Predictions of a model fitted to DFT for real and hypothetical materials (not calculations):

| Crystal | Functional | Remark | Result |
|---|---|---|---|
| P42/nmc ZrO2(001) on P-1 HfZrO4(001) [baddeleyite (001)] | ML-r2SCAN+rVV10 with HSE06 band edges | - | valence band offset E$_{v}$(ZrO$_{2}$) − E$_{v}$(HfZrO$_{4}$) -0.45 eV |
| InAs$_{0.6875}$P$_{0.3125}$–In$_{0.25}$Al$_{0.75}$As heterointerface (substrate: InP(001)) | ML-HSE06 + SOC | this method failed a lab check | conduction band offset E$_{c}$(In$_{0.25}$Al$_{0.75}$As) − E$_{c}$(InAs$_{0.6875}$P$_{0.3125}$) 0.85 eV |